Estimates, from a fitted model

For each compound: ML-estimated fundamental band gap [electron-volts]; ML-estimated high-frequency relative permittivity
Ba₅Tb₄Mn₆Te₁₇: 1.15, 7.7
Ba(NdS₂)₂: 2.77, 6.0
Sn0.18Pb0.82Se: 0.05, 25.5
Y₂NiAs₂Se₄: 0.72, 12.4
TmCd₂NiH₇: 2.05, 6.7
K₄Ca₀.₉Cu₀.₁Se₄HO₀.₅ [P2₁/c, monoclinic]: 1.79, 3.67
Ba₁.₆Pb₀.₄Ti₄O₉F₂ [C2/m, monoclinic]: 3.13, 4.64
Mg₃Sb₁.₅₈Bi₀.₄₂: 0.41, 12.9
MnPS₂.₈₅Se₀.₁₅: 2.89, 5.9
RbSbI₂O₈: 3.78, 3.60
Na0.2674Fe2.608Ni0.1146O4: 1.96, 5.6
Pr₂Al₆ZnB₄O₁₉: 6.28, 3.13
CsMg₂BF₂O₃: 7.62, 2.20
CsNbS2O7: 3.80, 3.20
Fe₀.₀₈₅Co₀.₀₈₅ZrSe₂: 0.58, 11.7
EuKCl₃: 3.09, 2.58